Calculated results with some random noise added

Calculations on N on O's site next to Na on Zn's site in wurtzite ZnO (space group P63mc) with approximate HSE (remark: a level of Na_Zn may be missing) yield a binding energy E_b (isolated defects minus complex) for neutral defects of 1.46 eV. Calculations on the H–vacancy complex (Hᵢ–V_Si) in zinc-blende Si₀.₅Ge₀.₅ (ordered alloy structure) with approximate HSE yield a binding energy E_b (isolated defects minus complex) for neutral defects of 2.46 eV. With approximate HSE, we obtain for the S–Ge complex (S_O–Ge_Ga) in beta-gallium oxide a binding energy E_b (isolated defects minus complex) for (Ge_Ga-S_O)• formed from Ge_Ga• + S_O× of -0.07 eV. With approximate HSE, we obtain for the W–N complex (W_In–N_O) in IGZO (space group No. 10) (ordered alloy structure) a binding energy E_b (isolated defects minus complex) for neutral defects of 2.06 eV. Calculations on B on Si's site next to a vacancy of Si in 4H-SiC (space group P63mc) with approximate HSE (remark: B_Si–v_Si(-4) may not be converged; B_Si–v_Si can rearrange into a lower defect; v_Si can rearrange into a lower defect) yield a binding energy E_b (isolated defects minus complex) for (B_Si-V_Si)′′′′ formed from B_Si′ + V_Si′′′ of -0.65 eV. With approximate HSE, we obtain for the Ga–Al complex (Ga_Zr–Al_Zr) in monoclinic zirconia a binding energy E_b (isolated defects minus complex) for neutral defects of 1.17 eV. With approximate HSE, we obtain for the vacancy–Re complex (V_S–Re_W) in 2H-tungsten disulfide (space group No. 194) (remark: the donor level of Re_W is probably too deep) a binding energy E_b (isolated defects minus complex) for (Re_W-V_S)• formed from Re_W• + V_S× of 0.35 eV. With approximate HSE, we obtain for C on B's site next to Mg on B's site in h-BN (space group P63/mmc) a binding energy E_b (isolated defects minus complex) for (C_B-Mg_B)× formed from C_B• + Mg_B′ of 2.12 eV. With approximate HSE, we obtain for Ga on Al's site next to Ga on Al's site in α-Al2O3 (space group R-3c) a binding energy E_b (isolated defects minus complex) for (Ga_Al-Ga_Al)• formed from Ga_Al× + Ga_Al• of -0.01 eV. With approximate HSE, we obtain for the vacancy–N complex (V_O–N_O) in magnesium oxide a binding energy E_b (isolated defects minus complex) for (N_O-V_O)× formed from N_O′ + V_O• of 0.57 eV. With approximate HSE, we obtain for Nb on Mo's site next to a vacancy of Mo in 2H-MoS2 (space group P63/mmc) (remark: Nb_Mo–v_Mo(-3) may not be converged) a binding energy E_b (isolated defects minus complex) for (Nb_Mo-V_Mo)′′′ formed from Nb_Mo′ + V_Mo′′ of -0.43 eV. Calculations on the Li–B complex (Liᵢ–B_Ga) in gallium arsenide with approximate HSE yield a binding energy E_b (isolated defects minus complex) for neutral defects of -0.31 eV.